Estimates, from a fitted model

# ML-estimated highest phonon frequency [cm-1]; ML-estimated Debye temperature [K]; ML-estimated enthalpy of formation [eV/atom]; ML-estimated volume per atom [Å³]; ML-estimated thermal conductivity k [W/(m K)]
Fe(ONa)2, 590 400 -1.60 13.43 3.27
RbSb(TiO3)3, 920 454 -2.78 13.90 2.00
Mo12H2O25, 1100 520 -1.94 10.89 5.4
Tl3V0.9As0.1Se4, 360 124 -0.48 28.7 0.285
Ca3PO5F, 1100 529 -3.46 12.79 2.15
Sr2ErCl7 (space group P21/c), 270 218 -2.76 27.1 0.88
TlCe2Br7, 180 145 -2.00 33.1 0.55
Cs3Cu3In3RuS14, 440 201 -0.73 25.7 0.96
KGaN2C2, 2100 231 -0.14 19.54 2.45
KNF6, 1100 202 -1.19 13.85 1.13
Cd5Al2Se8, 360 196 -0.82 26.5 1.88